ML-r2SCAN meta-GGA gives Zr<sub>10</sub>Cu<sub>3</sub>Ag<sub>2</sub>Se<sub>5</sub> (P3<sub>1</sub>, trigonal) an estimated band gap of 0.00 eV. an ML model of a dielectric-dependent hybrid + SOC gives a β-(Al<sub>0.375</sub>Ga<sub>0.625</sub>)<sub>2</sub>O<sub>3</sub>/β-Al<sub>0.5</sub>In<sub>0.5</sub>GaO<sub>3</sub> heterostructure (substrate: β-In<sub>0.5</sub>Ga<sub>1.5</sub>O<sub>3</sub>(−201)) (remark: this method failed a lab check) a hole barrier from the first layer into the second of -0.30 eV. ML-r²SCAN+rVV10 predicts that the (10-11) surface of CsTa(PO4)2 (P-3) has a surface energy of 0.68 J/m2. ML-r²SCAN+rVV10 predicts that monolayer SnS on PtTe2 has a unrelaxed work of separation of 0.36 J/m². ML-r²SCAN with HSE06 band edges gives NbPd<sub>3</sub> in contact with BAs(001) (remark: this method failed a lab check) an electron barrier of 1.36 eV. ML-r²SCAN+rVV10 predicts that the (20-1) surface of Mg2SbAs (Cm) has an ionization energy of 4.19 eV. ML-r²SCAN+rVV10 with HSE06 band edges predicts that monolayer Bi2Se3 on Au(110) (remark: this method failed a lab check) has an electron barrier of -0.77 eV. ML-HSE06 hybrid DFT predicts that substitutional titanium on the zirconium site (Ti<sub>Zr</sub>) in Ba<sub>3</sub>Zr<sub>2</sub>O<sub>7</sub> (I4/mmm, tetragonal) (remark: further charges may be stable) has a transition level above valence band (+1/0) of 0.48 eV.